A fitted model's guesses for known or invented materials (not first-principles results).

[ML-r²SCAN] Ru in Al at 550 K: free energy of segregation to grain boundaries = -0.48 eV
[ML-r²SCAN] Ni host with Mo solute at T = 450 K: free energy of segregation to grain boundaries = -0.28 eV
[ML-r²SCAN] Al host with Hf solute at T = 600 K: free energy of segregation to grain boundaries = -0.33 eV
[ML-r²SCAN] Cd in Ni at 700 K: free energy of segregation to grain boundaries = -0.72 eV
[ML-r²SCAN] Ru host with Zr solute at T = 900 K: free energy of segregation to grain boundaries = -0.60 eV
[ML-r²SCAN] Co host with Hf solute at T = 450 K: free energy of segregation to grain boundaries = -0.78 eV
[ML-r²SCAN] Ti host with Nb solute at T = 800 K: free energy of segregation to grain boundaries = -0.25 eV
[ML-r²SCAN] Ta host with Y solute at T = 550 K: free energy of segregation to grain boundaries = -0.97 eV
[ML-r²SCAN] Mn in W at 800 K: free energy of segregation to grain boundaries = -0.63 eV
[ML-r²SCAN] Ti host with Mg solute at T = 750 K: free energy of segregation to grain boundaries = -0.17 eV
[ML-r²SCAN] Ta host with Y solute at T = 500 K: free energy of segregation to grain boundaries = -0.97 eV
[ML-r²SCAN] Ir host with Ca solute at T = 700 K: free energy of segregation to grain boundaries = -1.48 eV